Machine-learning estimates, not calculations

| Crystal | Theory | Remark | Work of separation [J/m2] |
|---|---|---|---|
| trigonal La2O3(01-11) deposited on rhombohedral NaInSe2(01-12) | ML-predicted r2SCAN+rVV10 | - | 0.79 |
| triclinic In4Sn3O12(01-1) deposited on hexagonal MoTe2(0001) | ML-predicted r2SCAN+rVV10 | - | 0.53 |
| Fm-3m PtSn2(111) on Pnma Sb2S3(100) | ML-predicted r2SCAN+rVV10 | this method failed a lab check: work of separation | 0.37 |
| hexagonal Sm(0001) deposited on hexagonal GaN(10-10) | ML-predicted r2SCAN+rVV10 | this method failed a lab check: work of separation | 2.83 |